These calculated values have been blurred a little, so none is exact.

Going by approximate HSE06 + spin-orbit coupling, the conduction band offset of AlAs0.6875Sb0.3125 with respect to In0.1875Ga0.8125As0.6875Sb0.3125 for the In0.1875Ga0.8125As0.6875Sb0.3125/AlAsSb (Sb content 31.25%) heterojunction, strained to AlAs0.6875Sb0.3125 (001) should be about 0.3 eV.
Our approximate HSE06 estimate of the segregation energy E_seg from the GaP interior for interstitial Br at the GaP/Si(001) interface (1.69 x 10^14 cm^-2) is about -0.42 eV.
In approximate HSE06, the metastable trap depth Ec − Et (-/0) associated with a complex of P at a substitutional site and Si at a substitutional site in C (Fd-3m) is 0.8 eV.
Result for a complex of Al-site Si and Al-site Ti in sapphire (Al2O3), approximate r2SCAN level, trap level Et − Ev (2-/-): about 6.5 eV.
Next is a Ni2Ga3/4H-SiC(000-1) Schottky contact (remark: this method failed its lab check), where approximate r2SCAN with HSE06 band edges puts the ΦBp at about 1.77 eV.
Method: approximate r2SCAN; property: conduction band offset of GaAs with respect to Ge; structure: the GaAs/Ge(110) heterointerface; value: 0.2 eV.
For B in a void of the film (site 3, with 3 Ti, 4 Ge and 1 Si as neighbours) at a contact of amorphous Ti0.50(Si,Ge)0.50 on Si0.5Ge0.5, sample 16, the ΔE_seg (bulk reference) at the approximate r2SCAN (Ansatz, unrelaxed) level of theory is about -0.4 eV.
In approximate HSE06, the trap level Et − Ev (0/+) associated with a complex of S-site P and a Mo vacancy in 2H-MoS2 (remark: P_S–v_Mo(+1) can rearrange into a lower defect; P_S–v_Mo(0) can rearrange into a lower defect; P_S–v_Mo can rearrange into a lower defect; at or just beyond a band edge in HSE06) is about 0.0 eV.
